Machine-learning estimates for real and hypothetical materials:

[ML-HSE06] palmierite (lead potassium sulfate), Bi-on-Pb substitution (Bi_Pb) (remark: further charges may be stable): transition level ε(0/1-) measured from the VBM = 4.7 eV
[ML-r2SCAN] tetragonal Sc₄Sb₃S (I4/mmm, no. 139): bulk resistivity at room temperature = 26 μΩ-cm